# Approximate values from a learned model for materials that may not exist

Within ML-r2SCAN meta-GGA, tetragonal HfMgZrZnOs<sub>2</sub>Ru<sub>2</sub> (I4mm, #107) is found to have a reflectance dip wavelength of 498 nm. Within ML-r2SCAN meta-GGA, tetragonal SrPd<sub>4</sub>SbGe<sub>2</sub> (P4/mmm, #123) is found to have a reflectance dip wavelength of 476 nm. orthorhombic Pd<sub>5</sub>Pb<sub>3</sub> (Pmmn, #59) was studied in ML-r2SCAN meta-GGA, where its reflectance dip wavelength equals 481 nm. Within ML-r2SCAN meta-GGA, Ni3Ga2B (P-3m1) is found to have a reflectance dip wavelength of 572 nm. Within ML-r2SCAN meta-GGA, hexagonal Mg<sub>3</sub>GaSi<sub>3</sub>Ge<sub>2</sub> (P-62m, #189) is found to have a reflectance dip wavelength of 617 nm. orthorhombic ScY<sub>5</sub>Ru<sub>2</sub> (Fmm2, #42) was studied in ML-r2SCAN meta-GGA, where its reflectance dip wavelength equals 550 nm. Hf21Te4Mo3Ir7 (Fddd) was studied in ML-r2SCAN meta-GGA, where its reflectance dip wavelength equals 476 nm. Y2MgRh4Si3 (P-4m2) was studied in ML-r2SCAN meta-GGA, where its reflectance dip wavelength equals 562 nm. Within ML-r2SCAN meta-GGA, Li2Mg4Co9Si (P-3m1) is found to have a reflectance dip wavelength of 495 nm. rhombohedral Mg<sub>2</sub>Ni<sub>3</sub>Sn (R-3m, #166) was studied in ML-r2SCAN meta-GGA, where its reflectance dip wavelength equals 455 nm. Hf4Rh3 (R-3m) was studied in ML-r2SCAN meta-GGA, where its reflectance dip wavelength equals 419 nm. monoclinic Mg<sub>8</sub>ZnGa<sub>2</sub> (C2/m, #12) was studied in ML-r2SCAN meta-GGA, where its reflectance dip wavelength equals 626 nm.